# ML estimates for materials that may not exist

[ML-r²SCAN] Ag2 Na4 Nb6 O21 Ra3 in #146: band-gap shift per unit pressure = -26 meV/GPa